In addition, the ML-estimated atomic volume Ω of Ba0.8Sr1.2YNbCe0.016O6.032 is 14.85 Å³/atom. In addition, the ML-estimated shear modulus μ of Si0.02Ge0.98 is 49.1 GPa. In addition, the ML-estimated elastic constant c13 of Hf3La5 is 26.0 GPa. In addition, the ML-estimated Debye temperature of Rh4GdB4 is 452 K. In addition, the ML-estimated phononic thermal conductivity of Fe2RbO3 is 4.2 W/(m K). In addition, the ML-estimated dielectric constant of Nb3Ba3TmO12 is 42. In addition, the ML-estimated atomic volume Ω of orthorhombic CaNi2FeV3O12 [Imma, No. 74] is 12.13 Å³/atom. In addition, the ML-estimated formation enthalpy of Sr2MnCo is 0.06 eV/atom. In addition, the ML-estimated Debye temperature of CO4 is 237 K. In addition, the ML-estimated thermal conductivity of Rb3SmAs2S8 is 0.67 W/m·K. In addition, the ML-estimated refractive index of GaKTe2 is 2.59. In addition, the ML-estimated atomic volume Ω of SrPO3 is 14.32 Å³/atom.